Estimates for ideal, clean interfaces

MAX-phase Ti2GaN(0001) grown on hexagonal MgB2(10-11) was studied in ML-estimated r2SCAN+rVV10, where its W_sep equals 4.04 J/m². Within ML-estimated r2SCAN+rVV10, I4/mcm Hf2Si(101) on Fm-3m PbSe(100) (remark: this method failed a lab check: work of separation) is found to have a W_sep of 1.91 J/m².